orthorhombic SrGeSb2Pt9 (Cmcm, no. 63) was studied in ML-r²SCAN, where its interband ε2 (1.5 eV) equals 30.8.
orthorhombic TiFeIrSi2 (Ibam, no. 72) was studied in ML-r²SCAN, where its interband ε2 (1.5 eV) equals 24.2.
tetragonal ScZnSn2 (P4/mmm, no. 123) was studied in ML-r²SCAN, where its interband ε2 (1.5 eV) equals 27.7.
tetragonal Sr2Zn2Sn (P4/mbm, no. 127) was studied in ML-r²SCAN, where its interband ε2 (1.5 eV) equals 21.9.